Machine-learning estimates, not calculations

At the ML-predicted hybrid DFT (HSE06) level, Ti on Al's site next to interstitial Mn in α-Al2O3 (R-3c) shows a complex binding energy (neutral defects, energy cost of separating the pair) of 1.05 eV.
According to estimated hybrid DFT (HSE06), Si on Ge's site next to Zn on Ge's site in α-quartz GeO2 (P3121) has a complex binding energy ((Si_Ge-Zn_Ge)^{0} formed from Si_Ge^{0} + Zn_Ge^{0}, energy cost of separating the pair) of 0.39 eV.
According to ML-hybrid DFT (HSE06), the germanium-copper pair (Ge_C–Cu_i) in diamond (C) has a complex binding energy (neutral defects, energy cost of separating the pair) of 0.1 eV.
According to estimated hybrid DFT (HSE06), the oxygen-manganese pair (O_Y–Mn_i) in cubic Y2O3 (#206) has a complex binding energy ((O_Y-Mn_i)^{-2} formed from O_Y^{-2} + Mn_i^{0}, energy cost of separating the pair) of 3 eV.
At the surrogate hybrid DFT (HSE06) level, the antimony-hydrogen pair (Sb_Si–H_i) in 3C-SiC shows a complex binding energy ((Sb_Si-H_i)^{+2} formed from Sb_Si^{+1} + H_i^{+1}, energy cost of separating the pair) of -0.42 eV.
According to ML-estimated hybrid DFT (HSE06), Be on Ga's site next to interstitial Li in InGaZnO4 (P2/m) (an ordered alloy) has a complex binding energy (Fermi energy at mid-gap, energy cost of separating the pair) of 0.82 eV.
At the estimated hybrid DFT (HSE06) level, a defect pair of a substitutional palladium impurity and a vanadium interstitial in Si-I shows a complex binding energy (neutral defects, energy cost of separating the pair) of 1.6 eV.
According to ML-hybrid DFT (HSE06), the aluminum-calcium pair (AlGa–CaGa) in 3C-GaP has a complex binding energy ((Al_Ga-Ca_Ga)^{-1} formed from Al_Ga^{0} + Ca_Ga^{-1}, energy cost of separating the pair) of 0.02 eV.
According to ML-estimated hybrid DFT (HSE06), a vacancy of O next to interstitial Co in beta-Ga2O3 (C2/m) has a complex binding energy (neutral defects, energy cost of separating the pair) of 0.36 eV.
According to ML-hybrid DFT (HSE06), the iron-silicon pair (FeSi–SiO) in alpha-quartz SiO2 has a complex binding energy ((Fe_Si-Si_O)^{-1} formed from Fe_Si^{-1} + Si_O^{0}, energy cost of separating the pair) of 1.34 eV.
At the ML-predicted hybrid DFT (HSE06) level, the beryllium-oxygen pair (Be_Hf–O_i) in monoclinic HfZrO4 (#7) (ordered alloy) shows a complex binding energy ((Be_Hf-O_i)^{-4} formed from Be_Hf^{-2} + O_i^{-2}, energy cost of separating the pair) of 0.1 eV.
At the ML-hybrid DFT (HSE06) level, the silicon-lithium pair (Si_B–Li_i) in h-BN (#194) shows a complex binding energy (neutral defects, energy cost of separating the pair) of 3.01 eV.
At the surrogate hybrid DFT (HSE06) level, the beryllium-fluorine pair (BeZn–FS) in cubic ZnS shows a complex binding energy ((Be_Zn-F_S)^{-1} formed from Be_Zn^{0} + F_S^{-1}, energy cost of separating the pair) of 0.36 eV.
According to ML-predicted hybrid DFT (HSE06), the boron-oxygen pair (B_Mo–O_i) in 2H-MoS2 (#194) has a complex binding energy ((B_Mo-O_i)^{0} formed from B_Mo^{0} + O_i^{0}, energy cost of separating the pair) of 0.77 eV.
According to ML-predicted hybrid DFT (HSE06), the iron-vacancy pair (FeSr–VO) in antiferrodistortive SrTiO3 has a complex binding energy ((Fe_Sr-Vac_O)^{+1} formed from Fe_Sr^{-1} + Vac_O^{+2}, energy cost of separating the pair) of 0.24 eV.
At the surrogate hybrid DFT (HSE06) level, the oxygen-strontium pair (OSb–SrGa) in zinc-blende GaSb shows a complex binding energy (neutral defects, energy cost of separating the pair) of 1.95 eV.